A fitted model's guesses for materials that may not exist:

- mazorite (Ba3O8P2), sodium atom occupying a barium lattice site, in the growth that favours it most: ML-r2SCAN with HSE06 band edges (remark: further charges may be stable) midgap formation energy -1.25 eV
- Ti2FeCoSi (Cm), (001) surface: ML-DFT (r2SCAN) surface energy 2.36 J/m2
- CsGeKO2Se (C2/m, #12): ML-r2SCAN+rVV10 heat of formation -1.66 eV per atom
- hexagonal GaN(10-10)/rhombohedral BaTiO3(11-20): ML-r2SCAN+rVV10 with HSE06 band edges VBO (GaN − BaTiO3) 1.88 eV
- BaBe2P2 (I4/mmm): ML-r2SCAN and r2SCAN+rVV10 ε(0) 17.9
- CuO16P4V3 (Pm, #6): ML-r2SCAN+U estimated bandgap energy 0.21 eV
- ordered Ba0.5Ca0.5Po (C2/m, #12): ML-r2SCAN+rVV10 me* 0.39 mₑ
- (100)-oriented CPd surface (Fm-3m, #225): ML-DFT (r2SCAN) workfunction 4.87 eV
- In0.25Ga0.75N/Al0.375Ga0.625N on Al0.1875Ga0.8125N(10−10): ML-HSE06 + spin-orbit coupling (remark: this method failed a lab check) VBO (In0.25Ga0.75N − Al0.375Ga0.625N) 0.54 eV
- tetragonal Ni3P(110)/monoclinic La2Si2O7(001): ML-r2SCAN+rVV10 with HSE06 band edges (remark: this method failed a lab check) ΦBn 3.36 eV
- (012)-oriented Si4TcV surface (P2_1/m, #11): ML-DFT (r2SCAN) surface energy 2.08 J/m2
- GaO4V (C222_1, #20): ML-DFT (r2SCAN) shear modulus 12.2 GPa
- C7H5ClO3 (P2_1/c, #14): ML-hybrid DFT (HSE06) estimated bandgap energy 3.55 eV
- Cu3Pt/amorphous HfO2: ML-DFT (r2SCAN) (remark: a learned potential made the glass; this method failed a lab check) Φm,eff 4.37 eV
- bilayer GaSiTe: ML-r2SCAN+rVV10 (remark: this method failed a lab check) interlayer separation energy 0.255 J/m2
- melt-quenched amorphous 47.1HfO2–46ZrO2–7Al2O3 (mol%): ML-r2SCAN+rVV10 (remark: a learned potential made the glass) mass density (ρ) 7.10 g/cm3
- TlW/amorphous ZrO2, interfacial oxygen 7 nm⁻²: ML-DFT (r2SCAN) (remark: a learned potential made the glass) work of adhesion Wad for rigid separation 2.15 J/m2
- BiCa2I (C2/c, #15): ML-r2SCAN+rVV10 shear modulus 17.5 GPa
- (011)-oriented aragonite-type BO3Pr surface: ML-DFT (r2SCAN) (remark: 4f levels left out) ionization energy 5.50 eV
- MnPaNpO6 (C2/c), O migration by the vacancy mechanism, charge: -2, path: the easiest: ML-r2SCAN+U on a learned potential's paths migration energy 0.65 eV
- ordered Mg0.5Zn0.5Se (Pmn2_1, #31): ML-r2SCAN+rVV10 shear modulus 21.4 GPa
- (101)-oriented Be2C2Si surface (Ibca, #73): ML-DFT (r2SCAN) ionization energy 4.10 eV
- orthorhombic NiGe(001)/tetragonal CuPN2(101): ML-r2SCAN+rVV10 with HSE06 band edges (remark: this method failed a lab check) ΦBn 2.06 eV
- In0.5625Ga0.4375As0.8125Sb0.1875/GaAs0.375P0.25Sb0.375 heterostructure on a (110) GaAs substrate: ML-HSE06 + spin-orbit coupling (remark: this method failed a lab check) VBO (In0.5625Ga0.4375As0.8125Sb0.1875 − GaAs0.375P0.25Sb0.375) 0.12 eV